{"formula": "GaZn2N4", "sg": "R-3m, #166", "xc": "ML-DFT-r2SCAN", "predicted VBM–CBM gap [eV]": 0.0}
{"formula": "Tl4TeSe5", "sg": "Pm, #6", "xc": "ML-r²SCAN+rVV10", "predicted VBM–CBM gap [eV]": 0.5}
{"formula": "Na3DySc3SiS9", "sg": "P-6m2", "xc": "ML-DFT-r2SCAN", "remark": "4f levels left out", "predicted VBM–CBM gap [eV]": 0.0}
{"formula": "SrAmAsO6", "sg": "P312", "xc": "ML-r²SCAN+U", "predicted VBM–CBM gap [eV]": 1.1}
{"formula": "Cd5AgPt6", "sg": "P2/m, #10", "xc": "ML-r²SCAN+rVV10", "predicted VBM–CBM gap [eV]": 0.0}
{"formula": "BiAsO3", "sg": "Cc, #9", "xc": "ML-r²SCAN0", "predicted VBM–CBM gap [eV]": 5.0}
{"formula": "LaRb5O4", "sg": "R-3m, #166", "xc": "ML-r²SCAN+rVV10", "predicted VBM–CBM gap [eV]": 1.8}
{"formula": "AlZn4Ag2", "sg": "R-3m, #166", "xc": "ML-DFT-r2SCAN", "predicted VBM–CBM gap [eV]": 0.0}